Surrogate-model predictions

Formula; Symmetry; Case; Functional; Remark; Result
hexagonal La₂O₃; -; complex formed by Nb replacing La and Y replacing La; ML-predicted HSE06; shallow levels aren't counted; Ec − ε(0/-1) 0.38 eV
monoclinic HfO₂; -; complex formed by Be replacing Hf and F replacing O; surrogate HSE06; shallow levels aren't counted; Ec − ε(+2/+1) 5.25 eV
hexagonal BN; -; complex formed by C replacing N and Zn replacing B; surrogate HSE06; shallow levels aren't counted; Ec − ε(-1/-2) 1.6 eV
wurtzite AlN; P6₃mc; complex formed by Nb replacing Al and O replacing N; estimated HSE06; shallow levels aren't counted; Ec − ε(+2/+1) 2.71 eV